C14H32N2O8P2 [Fdd2, #43], (110) slab, from the bulk band edges / ML-HSE06 / valence band maximum below the vacuum level: 7.0 eV
AgGaSe2 [I-42d], (110) surface, from the bulk band edges / ML-r²SCAN / valence band maximum below the vacuum level: 5.6 eV
CuLi2S2 [Immm, #71], (011) slab, from the bulk band edges / ML-r²SCAN / valence band maximum below the vacuum level: 4.8 eV
CrF6Pd [R-3, #148], (0001) slab, from the bulk band edges / ML-r²SCAN+U / valence band maximum below the vacuum level: 8.7 eV
Ca5Cr2Ge6Mg3O8S18 [Pbam, #55], (111) slab, from the bulk band edges / ML-HSE06 / valence band maximum below the vacuum level: 6.5 eV
CoGe2MgO6 [C2/c, #15], (010) slab, from the bulk band edges / ML-r²SCAN+U / valence band maximum below the vacuum level: 6.5 eV
AsFrMn [P4/nmm, #129], (101) slab, from the bulk band edges / ML-HSE06 / valence band maximum below the vacuum level: 3.0 eV
Nb9VO25 [I-4], (120) surface, from the bulk band edges / ML-r²SCAN / valence band maximum below the vacuum level: 7.9 eV
ThSn2GeO8 [I-42m], (110) surface, from the bulk band edges / ML-HSE06 / valence band maximum below the vacuum level: 8.7 eV
Ca2O24PbS6Sn [R3, #146], (11-26) slab, from the bulk band edges / ML-HSE06 / valence band maximum below the vacuum level: 9.6 eV
B2CaO6Ra2 [C2/m, #12], (010) slab, from the bulk band edges / ML-HSE06 / valence band maximum below the vacuum level: 5.5 eV
AsBaClO2 [Cmcm, #63], (010) slab, from the bulk band edges / ML-r²SCAN / valence band maximum below the vacuum level: 6.1 eV
MgYS2F [P4/nmm], (100) surface, from the bulk band edges / ML-r²SCAN / valence band maximum below the vacuum level: 5.9 eV
Bi2SiTe4 [R-3m, #166], (11-20) slab, from the bulk band edges / ML-r²SCAN+rVV10 / valence band maximum below the vacuum level: 4.7 eV
HgTe4Zn3 [I-42m, #121], (001) slab, from the bulk band edges / ML-r²SCAN+rVV10 / valence band maximum below the vacuum level: 5.1 eV
BaCo2V2O8 [I41/acd], (112) surface, from the bulk band edges / ML-r²SCAN+U / valence band maximum below the vacuum level: 6.7 eV
CdGeNa2O4 [Pc, #7], (11-1) slab, from the bulk band edges / ML-HSE06 / valence band maximum below the vacuum level: 6.7 eV
AlF3 [Cmce, #64], (010) slab, from the bulk band edges / ML-r²SCAN / valence band maximum below the vacuum level: 11.3 eV
AgNiF3 [Cmcm], (111) surface, from the bulk band edges / ML-r²SCAN+U / valence band maximum below the vacuum level: 6.7 eV
LiN2Nb [R-3m, #166], (0001) slab, from the bulk band edges / ML-HSE06 / valence band maximum below the vacuum level: 3.4 eV
AlCa3Na3P4 [P63mc, #186], (11-20) slab, from the bulk band edges / ML-HSE06 / valence band maximum below the vacuum level: 2.8 eV
Mg7SnTe8 [F-43m, #216], (100) slab, from the bulk band edges / ML-HSE06 / valence band maximum below the vacuum level: 5.5 eV
BFe2O12P3 [P63/m, #176], (11-20) slab, from the bulk band edges / ML-r²SCAN+U / valence band maximum below the vacuum level: 9.4 eV
N2O3Si3 [Cmcm, #63], (150) slab, from the bulk band edges / ML-HSE06 / valence band maximum below the vacuum level: 7.8 eV
CaZnPF [P4/nmm], (100) surface, from the bulk band edges / ML-r²SCAN / valence band maximum below the vacuum level: 3.9 eV
Ba2CS4 [Pnma, #62], (301) slab, from the bulk band edges / ML-HSE06 / valence band maximum below the vacuum level: 5.4 eV
Sr2V2O7 [Pnma], (001) surface, from the bulk band edges / ML-HSE06 / valence band maximum below the vacuum level: 7.9 eV
Hf2O6Si [C2/c, #15], (100) slab, from the bulk band edges / ML-r²SCAN / valence band maximum below the vacuum level: 7.9 eV
MgO6Pa2 [P42/mnm, #136], (110) slab, from the bulk band edges / ML-HSE06 / valence band maximum below the vacuum level: 8.0 eV
BiSeTe [C2/m, #12], (20-1) slab, from the bulk band edges / ML-HSE06 / valence band maximum below the vacuum level: 5.1 eV
Ag2Au3O10Sc5 [C2/m, #12], (001) slab, from the bulk band edges / ML-HSE06 / valence band maximum below the vacuum level: 4.8 eV
Cl7GdSr2 [P21/c, #14], (100) slab, from the bulk band edges / ML-r²SCAN+rVV10 / valence band maximum below the vacuum level: 7.6 eV